bilayer VFeTe<sub>4</sub> by ML-r2SCAN+rVV10 (remark: this method failed a lab check) => reversible work of separation per unit interface area 0.37 J/m²
rhombohedral Cs<sub>2</sub>KTaO<sub>4</sub> (space group R-3, no. 148) by ML-PBE0 => electronic part of the relative permittivity (ε<sub>el</sub>) 2.6